Calculated results with some random noise added

Calculations on the complex formed by a carbon-on-silicon antisite and substitutional aluminum on the silicon site (C_{Si}–Al_{Si}) in 3C-SiC with approximate HSE06 (remark: Al_Si(0) may not be converged) yield a binding energy Eb (neutral pair from neutral constituents, energy released on pairing) of -0.46 eV. Calculations on Sr on Hf's site next to Ta on Hf's site in monoclinic HfO2 [P21/c] with approximate HSE06 yield a binding energy Eb ((Sr_{Hf}-Ta_{Hf})^-2 formed from Sr_{Hf}^-2 + Ta_{Hf}^0, energy released on pairing) of 0.18 eV.